These calculated values have been blurred a little, so none is exact

crystal & symmetry & system & method & result \\
\hline
wurtzite GaN & P63mc & H interstitial next to an extra, interstitial H atom & approximate HSE06 & E_B (neutral) 2.47 eV \\
monoclinic HfO2 & P21/c & nearest-neighbour configuration of C substituting for O and Nb at a site normally held by Hf & approximate HSE06 & binding energy of the -2 complex 0.55 eV \\
alpha-Al2O3 & - & Ca_Al-Ga_Al pair & approximate HSE06 & energy lowering upon pairing, Ca_Al(0) + Ga_Al(0) → Ca_Al–Ga_Al(0) 0.52 eV \\
4H-SiC & P63mc & Be_Si-N_C pair & approximate HSE06 & charge-conserving binding energy for Be_Si(-1) + N_C(+1) → Be_Si–N_C(0) 0.95 eV \\